Estimated by a model fitted to DFT

Pm-3n V3Si(110) on Pm-3m HoMg(110) by ML-r2SCAN+rVV10 → work of separation (WoS) 3.07 J/m²